Estimates, from a fitted model

Columns: ML-estimated melting temperature T_m [kelvin]; ML-estimated Debye temperature [K]; ML-estimated heat conductivity [W/(m K)]; ML-estimated formation enthalpy [eV/atom]
DyZrFe3Pt | 1700 304 7.5 -0.47
La3Pd2 | 1100 141 2.55 -0.71
Cs3LaGeI6Cl4 | 810 116 0.305 -1.63
Cs4CoAs2S8 | 910 162 0.75 -0.89
ScTa3CoGe6B4 | 1800 439 15.4 -0.50
RuW | 2700 395 44.8 -0.01
P3Au [No. 223] | 1100 302 6.0 -0.10
Cr2VO4 | 2200 530 7.2 -2.38